Neural-network predictions

When amorphous Si47Al44Ti9 oxynitride with 20% N is calculated with an ML model of a learned potential, the ρ$_{mass}$ is 2.74 g/cc.